Estimates, from a fitted model

Ga1.97Si0.03O3's room-temperature ML-estimated electron work function is 4.0 eV.